Learned estimates of DFT results for real and hypothetical materials

[ML-HSE06 with spin–orbit coupling] In0.625Ga0.375As0.5625P0.4375/In0.25Al0.125Ga0.625P on Ge(110) (remark: this method failed a lab check): CBO (In0.25Al0.125Ga0.625P − In0.625Ga0.375As0.5625P0.4375) = 0.47 eV
[ML-r2SCAN meta-GGA] WNiRhPt [I-4m2]: estimated band gap = 0.00 eV
[ML-r2SCAN meta-GGA] BaRh2TiO6 [C2/c]: m_e* = 3.1 mₑ
[ML-r2SCAN meta-GGA] Zn3Th2O7 [I4/mmm]: m_e* = 0.41 mₑ